Estimates from a network trained on simulations for known or invented materials.

- a-Al-Zr-O-N (cation ratio Al:Zr = 93:7, N/(N+O) = 0.71): ML-r2SCAN+rVV10 (remark: a learned potential made the glass) density 3.32 g/cm³
- amorphous Si62Ni14Ti13Ta11 oxide: ML-r2SCAN+rVV10 (remark: a learned potential made the glass) density 3.27 g/cm³